Estimated by a model fitted to DFT

Im-3m Mo(111) on R-3m As(0001) by ML-estimated r²SCAN+rVV10 => work per unit area to separate the interface into two free surfaces 2.68 J m-2